These calculated values have been blurred a little, so none is exact

formula & system & theory & remark & result \\
\hline
4H-SiC & phosphorus replacing a silicon atom beside chlorine on the carbon site & approximate HSE06 & - & ε(+1/0) above the valence band maximum 2.46 eV \\
monoclinic HfO2 & calcium replacing a hafnium atom paired with a vacancy on the oxygen site & approximate HSE06 & at or just beyond a band edge in HSE06 & E(-2/-3) − E_VBM 6.21 eV \\
β-Ga2O3 & single Zn atom replacing Ga directly beside Zn on the Ga sublattice & approximate HSE06 & - & transition level above valence band (0/-1) 1.62 eV \\